Estimates for ideal, clean interfaces

Fm-3m Au(110)/C2/m CuAl(11-2)
functional: surrogate r2SCAN+rVV10
interfacial work of separation: 2.9 J m⁻²

P6_3/mmc Ti3AlC2(0001)/Pm-3m PrB6(111)
functional: surrogate r2SCAN+rVV10
interfacial work of separation: 3.8 J m⁻²

LiYF4(112)/Zn(0001) interface
functional: surrogate r2SCAN+rVV10
remark: this method failed a lab check: a work of adhesion's change between two substrates
interfacial work of separation: 0.3 J m⁻²

P6_3/mmc Tl(10-11)/Pnma PdGe(111)
functional: surrogate r2SCAN+rVV10
interfacial work of separation: 1.7 J m⁻²

P6_3/mmc Ta2GaC(0001)/Im-3m K(100)
functional: surrogate r2SCAN+rVV10
interfacial work of separation: 1.2 J m⁻²

P6_3/mmc AlTi4N3(0001)/I4/mmm Bi2O2Te(112)
functional: surrogate r2SCAN+rVV10
remark: this method failed a lab check: work of separation
interfacial work of separation: 4.3 J m⁻²

P-3m1 MgAl2C2(0001) on I4/mmm Bi2O2Te(101)
functional: surrogate r2SCAN+rVV10
interfacial work of separation: 0.9 J m⁻²

YAlO3(010)/Mo(110) interface
functional: surrogate r2SCAN+rVV10
remark: this method failed a lab check: a work of adhesion's change between two substrates
interfacial work of separation: 2.8 J m⁻²

Fm-3m MgS(100)/Pna2_1 ZnSiN2(010)
functional: surrogate r2SCAN+rVV10
interfacial work of separation: 2.1 J m⁻²

R-3 MgPdF6(01-12)/R3m InSe(0001)
functional: surrogate r2SCAN+rVV10
interfacial work of separation: 0.3 J m⁻²

Fm-3m HgPo(100)/Pm-3m Ni3Si(100)
functional: surrogate r2SCAN+rVV10
interfacial work of separation: 2.7 J m⁻²

P42/mnm MoO2(100) on Fm-3m Na2S(110)
functional: surrogate r2SCAN+rVV10
remark: this method failed a lab check: work of separation
interfacial work of separation: 0.6 J m⁻²